Estimated by a model fitted to DFT

bulk 2H-MoS2, interstitial F carrying total charge +1 | surrogate r2SCAN | migration energy: 1.41 eV
TiO2 (P42/mnm), Au migration by the interstitial mechanism, rutile, charge -1 | estimated r2SCAN | diffusion barrier: 1.13 eV
Al2O3, Re_int, q = +1, corundum | ML-r2SCAN | diffusion barrier: 3.62 eV
Cu2O (Pn-3m), +1 state of Ru atom at an interstitial site, cuprite | ML-predicted HSE06 | migration barrier: 1.04 eV
CaF2 (Fm-3m), Br migration by the interstitial mechanism, fluorite-type, charge +1 | ML-estimated r2SCAN | migration barrier: 1.19 eV
SnO2 (P42/mnm), tantalum migration by the interstitial mechanism, rutile, charge +4 | surrogate r2SCAN | diffusion barrier: 1.33 eV
GaP, diffusing Te interstitials [+1], zinc-blende | estimated r2SCAN | energy barrier for diffusion (excluding formation): 1.22 eV
orthorhombic Si2N2O, -1 state of mobile interstitial Cu | surrogate r2SCAN | migration enthalpy: 0.4 eV
InP (F-43m), vacancy-assisted Cl on P sites (with V_P) with charge +1, zinc-blende | ML-estimated r2SCAN | migration barrier: 2.19 eV
GaAs (F-43m), mobile interstitial Bi [+1], zinc-blende | estimated r2SCAN | activation energy for migration: 1.05 eV
TaC (Fm-3m), Mn migration by the vacancy mechanism, rock-salt, on C's site, paired with a vacancy of C | ML-predicted r2SCAN | rate-limiting migration barrier: 4.04 eV
TiC (Fm-3m), P on the Ti site paired with a Ti vacancy, rock-salt | ML-r2SCAN | hopping barrier for long-range diffusion: 4.89 eV
Ga2O3, interstitially diffusing As in the -1 charge state, β-phase | surrogate HSE06 | migration barrier: 0.72 eV
Y2O3, interstitial Pd atoms in the +4 charge state, bixbyite | estimated r2SCAN | migration barrier: 2.05 eV
ZnS, Ti_Zn-V_Zn pair in charge state 0, zinc-blende | ML-predicted r2SCAN | kinetic barrier to long-range diffusion: 1.49 eV
In2O3 (Ia-3), Zn on interstitial sites, q = 0, bixbyite | surrogate r2SCAN | migration barrier: 0.71 eV